Machine-learning estimates, not calculations

## quartz (SiO2) (P3221), Re at a Si site next to an extra, interstitial Na atom
estimated HSE06 results
binding energy with the Fermi level at the conduction band's bottom: 0.81 eV

## monoclinic HfO2 (P21/c), nearest-neighbor pair of a N atom occupying an O site and Ag replacing a Hf atom
ML-estimated HSE06 results
remark: shallow levels aren't counted
ε(-2/-4) − E_V: 2.91 eV

## α-Al2O3, Zn-on-Al substitution directly beside a single N interstitial
ML-predicted HSE06 results
binding energy at E_F = mid-gap: -0.19 eV

## β-Ga2O3, As_O-Cd_Ga complex
estimated HSE06 results
remark: shallow levels aren't counted
transition level above valence band (0/-1): 2.84 eV

## diamond cubic Si (Fd-3m), Co atom at an interstitial site next to an extra, interstitial Fe atom
ML-estimated HSE06 results
binding energy (positive if they attract) (Co_i(+1) + Fe_i(0) → Co_i–Fe_i(+1)): 0.28 eV

## 3C-SiC, nearest-neighbor pair of B in place of one C atom and Au in place of one Si atom
ML-predicted HSE06 results
binding energy of the neutral pair: 1.76 eV

## bulk 2H-WSe2, vacant Se site beside Na on the W site
ML-predicted HSE06 results
binding energy (positive if they attract) (Na_W(-3) + v_Se(0) → Na_W–v_Se(-3)): 0.91 eV

## Y2O3 (Ia-3), interstitial P diffusion, bixbyite, charge -1
estimated r2SCAN results
energy barrier for diffusion (excluding formation): 1.31 eV

## diamond-cubic Ge (Fd-3m), Zn on Ge's site next to interstitial Cl
ML-HSE06 results
binding energy (Fermi level at mid-gap): 1.03 eV

## BeO, diffusing W interstitials, q = +3, wurtzite
ML-estimated HSE06 results
migration barrier: 2.53 eV

## monoclinic ZrO2, F_O-In_Zr complex
ML-estimated HSE06 results
binding energy of the neutral pair: 4.96 eV

## zinc-blende GaAs, substitutional phosphorus on the arsenic sublattice beside indium in place of one gallium atom
surrogate HSE06 results
fixed-charge binding energy (q = 0): 0.07 eV

## wurtzite AlN, Zn on Al's site next to interstitial K
ML-estimated HSE06 results
energy released by the reaction Zn_Al(0) + K_i(+1) → Zn_Al–K_i(+1): 0.35 eV

## C (Fd-3m), extra, interstitial K atom beside Be substituting for C
ML-predicted HSE06 results
pair binding energy (Be_C(0) + K_i(+1) → Be_C–K_i(+1)): 2.2 eV

## wurtzite GaN, complex of one In atom in place of a host Ga atom and La substituting for Ga at nearest-neighbour separation
ML-HSE06 results
binding energy with the Fermi level at the valence band's top: -0.01 eV

## Hf0.5Zr0.5O2 in hafnia's polar orthorhombic form, with Hf and Zr in alternate (001) planes, nearest-neighbor pair of N substituting for O and Lu on the Hf site
ML-predicted HSE06 results
pair binding energy (Lu_Hf(-1) + N_O(+4) → Lu_Hf–N_O(+3)): 0.89 eV

## TiO2 (I41/amd), Ta migration by the interstitial mechanism, anatase, charge +2
ML-predicted HSE06 results
migration energy: 1.6 eV

## hexagonal La2O3, I on O's site next to Te on O's site
estimated HSE06 results
association energy for I_O(+1) + Te_O(+2) → I_O–Te_O(+3): 0.68 eV

## crystalline InGaZnO4, with Ga and Zn ordered in rows, Ti on Zn's site next to interstitial H
ML-HSE06 results
energy lowering upon pairing, Ti_Zn(+2) + H_i(+1) + 2 e⁻ → Ti_Zn–H_i(+1): -0.53 eV

## bixbyite In2O3, K on In's site next to La on In's site
ML-predicted HSE06 results
binding energy (positive if they attract) (between neutral defects): 0.37 eV

## cubic Sc2O3 (Ia-3), K atom occupying a Sc site beside C on the Sc site
estimated HSE06 results
remark: shallow levels aren't counted
+1/-1 thermodynamic level (from VBM): 1.55 eV